Surrogate-model predictions

estimated r2SCAN+rVV10 gives Pmc21 AlGaN2(010) [wurtzite (10-10)] on R-3m NaYS2(10-11) an ideal work of separation (W$_{sep}$) of 0.79 J/m².
estimated r2SCAN+rVV10 gives a film of β-W(100) on rutile RuO$_2$(110) an ideal work of separation (W$_{sep}$) of 4.18 J/m².
estimated r2SCAN+rVV10 predicts that Fm-3m Ca(111) on Fm-3m Au(100) has an ideal work of separation (W$_{sep}$) of 2.66 J/m².
estimated r2SCAN+rVV10 gives a film of rhombohedral RbErS$_2$(10$\bar{1}$1) on fluorite-type RaF$_2$(111) an ideal work of separation (W$_{sep}$) of 0.74 J/m².